Predictions of a model fitted to DFT for materials that may not exist:

orthorhombic SrHgSnSe$_4$ in #40 | ML-r2SCAN+rVV10 and r2SCAN | hole polaron effective mass 1.11 mₑ